{"formula": "AgZn2TlO4", "sg": "C2/m", "xc": "ML-hybrid DFT (HSE06)", "estimated band gap E_g [eV]": 0.98}